amorphous Si96Hf4 oxide by ML-r²SCAN with HSE06's shift (remark: a learned potential made the glass; this method failed a lab check) → estimated optical band gap Eg from the Tauc plot 7.22 eV
amorphous Ta41Si35Zr16Ni8 oxide by ML-r²SCAN with HSE06's shift (remark: a learned potential made the glass; this method failed a lab check) → estimated optical band gap Eg from the Tauc plot 4.98 eV
amorphous Se97Zr3 by ML-r²SCAN with HSE06's shift (remark: a learned potential made the glass; this method failed a lab check) → estimated optical band gap Eg from the Tauc plot 1.44 eV
amorphous Ti0.89La0.11OxNy (N/(N+O) = 0.14) by ML-r²SCAN with HSE06's shift (remark: a learned potential made the glass; this method failed a lab check) → estimated optical band gap Eg from the Tauc plot 3.53 eV